Machine-learning estimates, not calculations

When the Nb_Hf-Ta_Hf complex in monoclinic HfO2 is calculated with ML-HSE06 (remark: shallow levels aren't counted), the ε(+2/+1) referenced to the valence band edge is 3.55 eV.
When the nearest-neighbour configuration of As substituting for C and the Ga_C substitutional defect in 4H-SiC [P63mc] is calculated with ML-estimated HSE06, the energy gain upon As_C(+1) + Ga_C(0) → As_C–Ga_C(+1) is 0.12 eV.